Estimates, from a fitted model

Columns: ML-estimated formation energy [eV/atom]; ML-estimated Debye temperature θ_D [kelvin]
AgK₃Se₂ is -1.09 163
Ni₂LiGe is -0.40 354
TiGePt₂ is -0.75 204
Mo₂Bi₂Ba₃O₁₀ is -2.31 311
Hf₅C₂ is -0.73 306
Ti₂Pr₂H₄O₉ is -2.68 440
TaPr(PbO3)2 (Pm-3m) is -2.51 294
Ga₅La₃ is -0.71 296